Estimates for ideal, clean interfaces

Calculations on Al(110) [Fm-3m] grown on Zr3Te(110) [I-4] with ML-r2SCAN+rVV10 yield a work of separation of 3.9 J/m². Calculations on TiAl(101) on MoN(0001) (δ-MoN structure) with ML-r2SCAN+rVV10 (remark: this method has passed no lab check, and failed one on pairs that react) yield a work of separation of 5.2 J/m². Calculations on I4/mmm TiH2(101) on Cmcm CaTi2O4(010) with ML-r2SCAN+rVV10 yield a work of separation of 2.2 J/m². With ML-r2SCAN+rVV10, we obtain for V3Sb(110) [Pm-3n] grown on C(0001) [P63/mmc] a work of separation of 1.7 J/m². Calculations on FeB(001) [Pnma] grown on Tc(10-10) [P63/mmc] with ML-r2SCAN+rVV10 yield a work of separation of 4.3 J/m². Calculations on W(110) on ZnF2(100) (rutile structure) with ML-r2SCAN+rVV10 (remark: this method has passed no lab check, and failed one on pairs that react) yield a work of separation of 1.6 J/m². With ML-r2SCAN+rVV10, we obtain for La(001) on Sr-terminated SrSnO3(010) (orthorhombic perovskite structure) (remark: this method failed a lab check: a work of adhesion's change between two substrates) a work of separation of 1.3 J/m². With ML-r2SCAN+rVV10, we obtain for C2/m Hf2Te(001) on P63/mmc Cr2AlC(0001) a work of separation of 2.7 J/m². With ML-r2SCAN+rVV10, we obtain for BeO2H2(001) [P212121] grown on ZnTe(110) [F-43m] a work of separation of 0.4 J/m². Calculations on ZrSiO4(100) [I41/amd] grown on YBO3(100) [Cmcm] with ML-r2SCAN+rVV10 yield a work of separation of 1 J/m². With ML-r2SCAN+rVV10, we obtain for Zr3Si(100) [P42/n] grown on NbAs(001) [I41md] a work of separation of 3.9 J/m². Calculations on NdMg2(100) [Fd-3m] grown on BaZnO2(01-12) [P3121] with ML-r2SCAN+rVV10 (remark: this method failed a lab check: work of separation) yield a work of separation of 1.8 J/m².